Values estimated by a neural network for known or invented materials (not calculations)

Formula, Space group, Method, Electron band mass [m_0]
MgCoGe2O6, P21/c, ML-r2SCAN+U, 0.38
ScAlGeO5, C2/c, ML-r²SCAN, 0.54
Cs₂Pb₂Sn₂O₇, "P3̄m1, no. 164", ML-r²SCAN, 0.58
Cr₃B₇O₁₃F, "F4̄3c, no. 219", ML-r2SCAN+U, 29
Ag₃TeSe₃Cl, "R3m, no. 160", ML-r2SCAN+rVV10, 0.38
GeOSe, "Cc, no. 9", ML-r²SCAN, 0.43
BaPtO3, P63mc, ML-r²SCAN, 1.88
Co₃TcPt₂F₁₈, "P1̄, no. 2", ML-r2SCAN+U, 11.4
Ba2HgHfTe5, Cmc21, ML-r2SCAN+rVV10, 0.37
CsHS, Amm2, ML-r2SCAN+rVV10, 0.55
Ra₆Sr₉P₅N₅, "P1̄, no. 2", ML-r2SCAN+rVV10, 0.37
Nd₆Th₂O₆S₇, "P2₁/m, no. 11", ML-r²SCAN, 0.88
ordered RbI₀.₆₂₅Br₀.₃₇₅, "R3̄m, no. 166", ML-r2SCAN+rVV10, 0.36
Eu₂GeO₄(CO₃), "P1̄, no. 2", ML-r²SCAN, 26.0
Nb₂Te₃O₁₁, "Pca2₁, no. 29", ML-r²SCAN, 2.43
O₁₅H₁₅N₃S, "P1̄, no. 2", ML-r2SCAN+rVV10, 20.1
YAuSnS₃, "Cmcm, no. 63", ML-r²SCAN, 0.44
Rb2Li3TlAs2Br12, R-3, ML-r2SCAN+rVV10, 1.14
Ca₄SnTe₅, "I4/m, no. 87", ML-r2SCAN+rVV10, 0.30
C₂₄H₂₂Cl₂N₄O₆, "P1̄, no. 2", ML-r2SCAN+rVV10, 7.5
Sr₂CuZnO₄, "P4/mmm, no. 123", ML-r²SCAN, 0.92
Cs3LuF6, I4/m, ML-r²SCAN, 0.49
full-Heusler Ba₂AuSb, -, ML-r²SCAN, 0.208
ReOBrF5, P21/m, ML-r2SCAN+rVV10, 16.3
Ni2SiO4, Fd-3m, ML-r2SCAN+U, 4.3
Ba₃SeS₂, "Immm, no. 71", ML-r2SCAN+rVV10, 0.43
AcScBiH, P3m1, ML-r²SCAN, 0.53
Al₂MoO₆, "P4₂/mnm, no. 136", "ML-HSE06 with spin-orbit coupling where it matters, over all directions", 0.95
Cd₂NdNpO₆, "Pc, no. 7", ML-r2SCAN+U, 14.4
GdHfTaO₆, "Pna2₁, no. 33", ML-r²SCAN, 3.8
Mn2VCr4Co2O14, P21/c, ML-r2SCAN+U, 6.7
KVO₂, "Pmna, no. 53", ML-r²SCAN, 5.4